Approximate values: calculated results with some random noise added.

The VBM of HfSe2 relative to PtTeS obtained with approximate r2SCAN+rVV10 with HSE06 band edges for PtTeS/HfSe2 bilayer (remark: this method failed a lab check: barrier for holes) is -0.02 eV.
At the approximate r2SCAN+rVV10 with HSE06 band edges level, the VBM of BiI3 relative to GaGeTe for GaGeTe/BiI3 bilayer (remark: this method failed a lab check: barrier for holes) is about -1.60 eV.
With approximate r2SCAN+rVV10 with HSE06 band edges, the VBM of HgI2 relative to InSe for InSe/HgI2 bilayer (remark: this method failed a lab check: barrier for holes) is 0.16 eV.
Density functional theory with approximate r2SCAN+rVV10 with HSE06 band edges puts the VBM of GaSe relative to BiOCl for BiOCl/GaSe bilayer (remark: this method failed a lab check: barrier for holes) at 2.1 eV.
The approximate r2SCAN+rVV10 with HSE06 band edges value of the VBM of BiTeI relative to MoSi2N4 for MoSi2N4/BiTeI bilayer (remark: this method failed a lab check: barrier for holes) is about -0.07 eV.
Note that the approximate r2SCAN+rVV10 with HSE06 band edges VBM of TeO2 relative to WSSe for WSSe/TeO2 bilayer (remark: this method failed a lab check: barrier for holes) is -1.34 eV.
The approximate r2SCAN+rVV10 with HSE06 band edges VBM of SnS2 relative to ZrS3 for ZrS3/SnS2 bilayer (remark: this method failed a lab check: barrier for holes) is -1.26 eV.
With the approximate r2SCAN+rVV10 with HSE06 band edges functional, the VBM of WSi2N4 relative to SiH for SiH/WSi2N4 bilayer (remark: this method failed a lab check: barrier for holes) works out to -0.3 eV.
The entry for HfS3 on WSSe (remark: this method failed a lab check: barrier for holes) records the approximate r2SCAN+rVV10 with HSE06 band edges VBM of WSSe relative to HfS3 as about 0.78 eV.
For the VBM of GaS relative to WS2 for WS2/GaS bilayer (remark: this method failed a lab check: barrier for holes), the approximate r2SCAN+rVV10 with HSE06 band edges value is about -1.2 eV.
